Machine-learning estimates, not calculations

At the surrogate r2SCAN+rVV10 level, cubic NiAl (110) on γ-Ni (110) shows an ideal work of separation (W_sep) of 3.87 J m-2. At the surrogate r2SCAN+rVV10 level, tetragonal Hf₃Ge₂ (100) on rhombohedral ZnCO₃ (101̄4) (remark: this method failed a lab check: work of separation) shows an ideal work of separation (W_sep) of 1.47 J m-2. At the surrogate r2SCAN+rVV10 level, rhombohedral MoB₂ (101̄4) on rhombohedral Ca₂AsI (0001) (remark: this method failed a lab check: work of separation) shows an ideal work of separation (W_sep) of 0.46 J m-2. According to surrogate r2SCAN+rVV10, Fddd InOF(101) on Fm-3m GeTe(110) has an ideal work of separation (W_sep) of 0.6 J m-2. According to surrogate r2SCAN+rVV10, Be(0001) on B-ended MgB2(10−14) (aluminium diboride structure) (remark: this method has passed no lab check, and failed one on pairs that react) has a separation work of 2.21 J m-2. At the surrogate r2SCAN+rVV10 level, CoAl (110) in contact with V₂C (111) (remark: this method has passed no lab check, and failed one on pairs that react) shows a separation work of 3.38 J m-2. At the surrogate r2SCAN+rVV10 level, orthorhombic Pd₇Se₄ (010) on monoclinic Ag₂ZnSiO₄ (010) (remark: this method failed a lab check: work of separation) shows an ideal work of separation (W_sep) of 1.44 J m-2. At the surrogate r2SCAN+rVV10 level, tetragonal MoB (001) on bcc Cs (110) shows an ideal work of separation (W_sep) of 1.05 J m-2. According to surrogate r2SCAN+rVV10, In (101) in contact with C49-structured TiSi₂ (010) (remark: this method has passed no lab check, and failed one on pairs that react) has a separation work of 1.63 J m-2. According to surrogate r2SCAN+rVV10, P63/mmc V2AlC(0001) on Fm-3m RbBr(100) (remark: this method failed a lab check: work of separation) has an ideal work of separation (W_sep) of 0.52 J m-2. At the surrogate r2SCAN+rVV10 level, cubic Laves phase NdMg₂ (110) on trigonal PtS₂ (0001) (remark: this method failed a lab check: work of separation) shows an ideal work of separation (W_sep) of 2.11 J m-2. At the surrogate r2SCAN+rVV10 level, tetragonal Mn₂Au (103) on trigonal Sc₂C (011̄1) shows an ideal work of separation (W_sep) of 2.84 J m-2.